Approximate values: calculated results with some random noise added.

With the approximate DFT-HSE06 functional, the 3D migration barrier for Zr_i migration in tetragonal strontium titanium oxide (q = +4) works out to 3.29 eV.
Approximate DFT-HSE06 puts the 3D migration barrier for Mn_i migration in ordered zinc-blende SiGe (q = 0, unpaired electrons: 3) at about 0.62 eV.
According to approximate DFT-HSE06, the 3D migration barrier for Ge-vacancy-assisted migration of Ge-site Bi in diamond-cubic germanium (q = -2, unpaired electrons: 1) (remark: At the lowest form or the saddle a carrier is only weakly bound, and spreads over much of the supercell; The program warned of excitonic_instability at the lowest form or on the highest hop, so an electronic state may not be the lowest) equals about 1.6 eV.
According to approximate DFT-r2SCAN, the 3D migration barrier for Mn migration by the interstitial mechanism in Cu2O (Pn-3m, cuprite, charge +1, unpaired electrons: 4) (remark: In r2SCAN a form with the displaced host atom further from the guest, or the host further rearranged, lies up to 0.3 eV below the lowest compact form) equals about 0.9 eV.
Note that the approximate DFT-r2SCAN 3D migration barrier for Ti migration by the vacancy mechanism in BN (F-43m, zinc-blende, on B's site, paired with a vacancy of B, charge -2) is about 4.79 eV.
Checked the approximate DFT-r2SCAN 3D migration barrier for O-vacancy-assisted migration of O-site N in rock-salt magnesia (q = -1) and got 5.49 eV.
The migration energy along [1 2 -1] obtained with approximate DFT-HSE06 for Br_i migration in rhombohedral lithium tantalate (q = +1) is about 0.98 eV.
Result for vanadium migration by the interstitial mechanism in Sc2O3 (Ia-3, bixbyite, charge +2, unpaired electrons: 3), approximate DFT-r2SCAN level, 3D migration barrier: about 1.73 eV.
At the approximate DFT-r2SCAN level, the 3D migration barrier for Li migration by the interstitial mechanism in ZnSe (F-43m, zinc-blende, charge +1) is 0.6 eV.
Approximate DFT-r2SCAN | C_i migration in wurtzite aluminum nitride (q = -2) (remark: In r2SCAN a form with the displaced host atom further from the guest, or the host further rearranged, lies up to 0.1 eV below the lowest compact form) | 3D migration barrier | 1.30 eV
The approximate DFT-r2SCAN prediction for the 3D migration barrier of Ni_i migration in zinc-blende gallium(III) arsenide (q = 0) is 1.00 eV.
The entry for La migration by the interstitial mechanism in SiGe (F-43m, ordered zinc-blende, charge +3) (remark: In r2SCAN, at the highest saddle, a mostly empty level lies below the host's valence edge, so the defect may not quite hold this charge there; At the highest saddle the closed shell isn't the lowest electronic state) records the approximate DFT-r2SCAN 3D migration barrier as about 1.30 eV.
If you need the migration energy along [1 0 1] for vanadium migration by the interstitial mechanism in ZrO2 (P21/c, monoclinic, charge +5), approximate DFT-r2SCAN gives about 1.6 eV.
